Surrogate-model predictions

estimated r2SCAN+rVV10 gives a hexagonal ZnO (0001)A/rhombohedral NiBr₂ (0001) stack a work of separation per unit area of 0.38 J/m².
estimated r2SCAN+rVV10 predicts that an orthorhombic ScGe (001)/cubic SrMg (100) stack has a work of separation per unit area of 1.65 J/m².
estimated r2SCAN+rVV10 gives Pm-3m TaIr3(100) on Pa-3 PdAs2(100) a work of separation per unit area of 3.33 J/m².
estimated r2SCAN+rVV10 predicts that a hexagonal MgB₂ (0001)/hexagonal HfB₂ (10-11) stack has a work of separation per unit area of 4.54 J/m².
estimated r2SCAN+rVV10 gives a tetragonal Mo₂B (101)/cubic LiI (111) stack (remark: this method failed a lab check: work of separation) a work of separation per unit area of 1.02 J/m².
estimated r2SCAN+rVV10 predicts that a hexagonal AuSn (0001)/hexagonal Nb₅N₆ (0001) stack has a work of separation per unit area of 1.97 J/m².
estimated r2SCAN+rVV10 gives a trigonal Ti₃O (0001)/hexagonal LiPd (0001) stack a work of separation per unit area of 4.62 J/m².
estimated r2SCAN+rVV10 gives a cubic HoMg (110)/cubic Cu₃Au (111) stack a work of separation per unit area of 2.84 J/m².
estimated r2SCAN+rVV10 predicts that a tetragonal Nb₅Se₄ (100)/cubic KZnF₃ (110) stack (remark: this method failed a lab check: work of separation) has a work of separation per unit area of 0.44 J/m².
estimated r2SCAN+rVV10 predicts that a cubic Rh (110)/orthorhombic V₆Si₅ (011) stack has a work of separation per unit area of 5.3 J/m².
estimated r2SCAN+rVV10 predicts that a cubic PrHg (110)/cubic La₂Hf₂O₇ (110) stack (remark: this method failed a lab check: work of separation) has a work of separation per unit area of 1.02 J/m².
estimated r2SCAN+rVV10 predicts that a trigonal Ti₂O (10-10)/orthorhombic PdGe (011) stack has a work of separation per unit area of 3.38 J/m².
estimated r2SCAN+rVV10 gives a rhombohedral Ga₂O₃ (0001)/orthorhombic RuSb₂ (110) stack a work of separation per unit area of 0.85 J/m².
estimated r2SCAN+rVV10 gives Pd(001) on SrO-ended SrTiO3(001) (cubic perovskite structure) (remark: this method failed a lab check: a work of adhesion's change between two substrates) an interface separation energy of 1.18 J/m².
estimated r2SCAN+rVV10 predicts that a monoclinic ScNbO₄ (110)/orthorhombic CaPtO₃ (110) stack has a work of separation per unit area of 2.55 J/m².
estimated r2SCAN+rVV10 predicts that a tetragonal Ni₃P (110)/orthorhombic TiGe₂ (001) stack has a work of separation per unit area of 2.71 J/m².
estimated r2SCAN+rVV10 predicts that a cubic Ag (110)/cubic KMgH₃ (110) stack (remark: this method failed a lab check: work of separation) has a work of separation per unit area of 1.05 J/m².
estimated r2SCAN+rVV10 gives a cubic Co₂MnGa (110)/cubic KMgF₃ (110) stack (remark: this method failed a lab check: work of separation) a work of separation per unit area of 0.81 J/m².
estimated r2SCAN+rVV10 predicts that a cubic Ag (110)/tetragonal Nb₅Te₄ (110) stack has a work of separation per unit area of 1.08 J/m².
estimated r2SCAN+rVV10 predicts that a cubic Cu₃Au (100)/tetragonal ZrO₂ (001) stack (remark: this method failed a lab check: work of separation) has a work of separation per unit area of 1.23 J/m².
estimated r2SCAN+rVV10 gives a cubic NiAl (110)/cubic LaSn₃ (110) stack a work of separation per unit area of 1.7 J/m².
estimated r2SCAN+rVV10 predicts that I4/mmm TiGa3(112) on Fm-3m HfB12(100) has a work of separation per unit area of 3.25 J/m².
estimated r2SCAN+rVV10 predicts that a cubic HfRu (111)/orthorhombic Sr₃As₄ (010) stack (remark: this method failed a lab check: work of separation) has a work of separation per unit area of 2.49 J/m².
estimated r2SCAN+rVV10 gives an orthorhombic TiB (001)/orthorhombic Co₂Si (001) stack a work of separation per unit area of 4.69 J/m².